These calculated values have been blurred a little, so none is exact.

Result for Mg on Cu's site next to Na on Cu's site in Cu2O (Pn-3m) (remark: the host may rearrange around Mg_Cu–Na_Cu(0)), approximate DFT-HSE06 level, Eb (neutral pair from neutral constituents, positive means attraction): about 0.28 eV.
Our approximate DFT-HSE06 estimate of the Eb (neutral pair from neutral constituents, positive means attraction) for a complex of a P atom occupying a S lattice site and the Mo vacancy (P_S–V_Mo) in 2H-MoS₂ (P6₃/mmc) (remark: P_S–v_Mo(0) can rearrange into a lower defect; P_S–v_Mo can rearrange into a lower defect) is about 1.72 eV.
Based on approximate DFT-HSE06, the Eb (neutral pair from neutral constituents, positive means attraction) for a complex of a Sr atom occupying a Zr lattice site and the O vacancy (Sr_Zr–V_O) in monoclinic ZrO₂ (remark: the host may rearrange around Sr_Zr(0)) is estimated at 6.33 eV.
Going by approximate DFT-HSE06, the Eb (neutral pair from neutral constituents, positive means attraction) for a complex of a Nb atom occupying a Mo lattice site and the S vacancy (Nb_Mo–V_S) in 2H-MoS₂ should be about 0.2 eV.
With the approximate DFT-HSE06 functional, the Eb (neutral pair from neutral constituents, positive means attraction) for Sr on Hf's site next to Ta on Hf's site in HfZrO4 (Pc, an ordered alloy) works out to about 3.85 eV.
The Eb (neutral pair from neutral constituents, positive means attraction) obtained with approximate DFT-HSE06 for a complex of a B atom occupying an Al lattice site and a H interstitial (B_Al–Hᵢ) in wurtzite AlN is about 0.99 eV.
The table lists the approximate DFT-HSE06 Eb (neutral pair from neutral constituents, positive means attraction) for a complex of a C atom occupying a Ga lattice site and a Mn atom occupying a Ga lattice site (C_Ga–Mn_Ga) in wurtzite GaN (P6₃mc) as 2.5 eV.
Based on approximate DFT-HSE06, the Eb (neutral pair from neutral constituents, positive means attraction) for a complex of a Na atom occupying a Sr lattice site and the Sr vacancy (Na_Sr–V_Sr) in antiferrodistortive SrTiO₃ (remark: sensitive to the host's soft mode; the perfect host can distort, which the reference lacks; the host may rearrange around Na_Sr–v_Sr(0); the host may rearrange around v_Sr(0)) is estimated at 0.4 eV.
Estimated Eb (neutral pair from neutral constituents, positive means attraction) for a complex of an In atom occupying a Ga lattice site and a Li interstitial (In_Ga–Liᵢ) in β-Ga₂O₃ (C2/m) (approximate DFT-HSE06): about -0.1 eV.
Based on approximate DFT-HSE06, the Eb (neutral pair from neutral constituents, positive means attraction) for a complex of a C atom occupying a P lattice site and a Mg atom occupying an In lattice site (C_P–Mg_In) in zincblende InP is estimated at -0.5 eV.
Method: approximate DFT-HSE06; property: Eb (neutral pair from neutral constituents, positive means attraction); structure: a complex of a Si atom occupying a Hf lattice site and a Sr atom occupying a Hf lattice site (Si_Hf–Sr_Hf) in monoclinic HfO₂ (remark: the host may rearrange around Si_Hf–Sr_Hf(0); the host may rearrange around Sr_Hf(0)); value: about 2.0 eV.
In approximate DFT-HSE06, the Eb (neutral pair from neutral constituents, positive means attraction) associated with a complex of a B atom occupying a Ga lattice site and a Te atom occupying an As lattice site (B_Ga–Te_As) in zincblende GaAs is 0.2 eV.
We consider a complex of a Nb atom occupying a Hf lattice site and a Zr atom occupying a Hf lattice site (Nb_Hf–Zr_Hf) in monoclinic HfO₂ (P2₁/c), for which the approximate DFT-HSE06 Eb (neutral pair from neutral constituents, positive means attraction) is 0.13 eV.
Modelling a complex of a substitutional Sb impurity and a Si vacancy (Sb_Si–V_Si) in diamond cubic Si (Fd3̄m) with approximate DFT-HSE06, one finds that the Eb (neutral pair from neutral constituents, positive means attraction) is about 1.68 eV.
Checked the approximate DFT-HSE06 Eb (neutral pair from neutral constituents, positive means attraction) for a complex of a Ga atom occupying a Sn lattice site and a H interstitial (Ga_Sn–Hᵢ) in cassiterite (SnO₂) and got about 3.19 eV.
At the approximate DFT-HSE06 level, the Eb (neutral pair from neutral constituents, positive means attraction) for a complex of a S atom occupying an O lattice site and a Si atom occupying a Zn lattice site (S_O–Si_Zn) in wurtzite ZnO is about -0.81 eV.
The table lists the approximate DFT-HSE06 Eb (neutral pair from neutral constituents, positive means attraction) for a complex of a substitutional Ge impurity and a H interstitial (Ge_Si–Hᵢ) in diamond cubic Si (Fd3̄m) as about -0.51 eV.
If approximate DFT-HSE06 is used for a complex of a B atom occupying an Al lattice site and a Ge atom occupying an Al lattice site (B_Al–Ge_Al) in wurtzite AlN, the resulting Eb (neutral pair from neutral constituents, positive means attraction) is -0.19 eV.
